formula & symmetry & system & method & remark & result \\
\hline
β-(Al$_{x}$Ga$_{1-x}$)$_{2}$O$_{3}$ (x = 0.75)/β-Ga$_{2}$O$_{3}$ interface (substrate: β-Ga$_{2}$O$_{3}$(010)) & - & - & an ML model of a dielectric-dependent hybrid+SOC & this method failed a lab check & hole barrier from the first layer into the second -0.12 eV \\
glassy 40.8Al$_{2}$O$_{3}$-59.2SiO$_{2}$ (mol%) & - & - & ML-r2SCAN & a learned potential made the glass & formation energy -3.02 eV/atom \\
AlAs/In$_{x}$Al$_{1-x}$P (x = 0.1875) interface (substrate: In$_{0.25}$Al$_{0.75}$P(001)) & - & - & ML-HSE06+SOC & this method failed a lab check & electron barrier from the first layer into the second -0.12 eV \\
Li3GaGe2 & Cmcm & (100) surface & ML-r2SCAN & - & surface energy 0.51 J/m² \\
Mg2SrAg4In & R-3m & - & ML-r2SCAN & - & bulk modulus 52 GPa \\
Mg3Rh4Zn & R-3m & - & ML-r2SCAN & - & shear modulus 70 GPa \\
Sr0.5Pb0.5Zr0.75Sn0.25O3/KNbO3 on Ca0.5Pb0.5TiO3(001) & - & - & an ML model of a dielectric-dependent hybrid+SOC & this method failed a lab check & hole barrier from the first layer into the second 1.06 eV \\
Sc6Mn6Zn3Pt2Rh17 & Cm & - & ML-r2SCAN & - & estimated band gap 0.00 eV \\
Ti2S3 & R-3 & (10-14) surface & ML-r2SCAN & - & surface energy 0.60 J/m² \\
NdSeO & R-3m & - & ML-HSE06 with spin-orbit coupling where it matters, over all directions & - & mean electron mass 0.51 electron masses \\
La$_{0.5}$Y$_{0.5}$Al$_{0.5}$Ga$_{0.5}$O$_{3}$/PbTiO$_{3}$ interface (substrate: LSAT(001)) & - & - & an ML model of a dielectric-dependent hybrid+SOC & this method failed a lab check & hole barrier from the first layer into the second -1.49 eV \\
fcc Au & - & dilute solid solution of molybdenum & ML-r2SCAN & - & heat of solution from its element 1.35 eV \\
Ca$_{10}$IrZn$_{3}$ & P6$_{3}$/mmc & Zn/Ca site exchange, charge: 0 & ML-r2SCAN & - & energy to exchange two nearby atoms 1.22 eV \\
Zr$_{3}$Ti$_{3}$Nb$_{10}$AlNi & C2/m & - & ML-r2SCAN & - & bulk modulus 140 GPa \\
crystalline ReRu electrode on a-Al$_{2}$O$_{3}$, with 4.5 O/nm² at the interface & - & - & ML-r2SCAN & a learned potential made the glass; this method failed a lab check & effective work function 5.14 eV \\
K$_{9}$In$_{5}$Si$_{7}$O$_{26}$ & R3 & - & ML-r2SCANh & - & estimated band gap 4.48 eV \\
Pnma SrRuO3(100) on F-43m CdTe(110) & - & - & ML-r2SCAN+rVV10 with HSE06 band edges & this method failed a lab check & electron barrier 0.41 eV \\
C$_{2}$H$_{6}$TeSeF$_{4}$ & P-1 & - & ML-r2SCAN+rVV10 & - & mean electron mass 1.29 electron masses \\
Sc4Cr5WO24 & Cmm2 & - & ML-r2SCAN & - & energy of formation -2.45 eV per atom \\
Ca$_{2}$Nb$_{2}$O$_{7}$ & Cmcm & (131)-oriented surface & ML-r2SCAN+rVV10 & - & ionization potential 6.09 eV \\
PbSn$_{x}$Ti$_{1-x}$O$_{3}$ (x = 0.75)/KTaO$_{3}$ interface (substrate: LaGa$_{0.25}$Sc$_{0.75}$O$_{3}$(001)) & - & - & an ML model of a dielectric-dependent hybrid+SOC & this method failed a lab check & hole barrier from the first layer into the second 0.66 eV \\
Ba$_{2}$MgBiSb & P-1 & - & ML-r2SCAN and r2SCAN+rVV10 & - & electronic permittivity 9.3 \\
Ba$_{x}$Sr$_{1-x}$TiO$_{3}$ (x = 0.5)/K$_{x}$Na$_{1-x}$TaO$_{3}$ (x = 0.5) interface (substrate: SrTiO$_{3}$(001)) & - & - & an ML model of a dielectric-dependent hybrid+SOC & this method failed a lab check & electron barrier from the first layer into the second 0.19 eV \\
Sr3B2N4 & I4/mmm & - & ML-r2SCAN+rVV10, quasi-harmonic to first order & - & mean linear thermal expansion at 300 K by r2SCAN 11.7 10⁻⁶/K \\